Output of a DFT surrogate (not simulated directly):

Compound & Space group & Method & Estimated bandgap [eV] \\
\hline
Zn$_3$Mg$_{13}$O$_{16}$ & Im$\bar{3}$m, No. 229 & ML-r2SCAN+U & 3.99 \\
Ti$_4$NbGa$_5$ & P4/mmm, No. 123 & ML-r2SCAN meta-GGA & 0.00 \\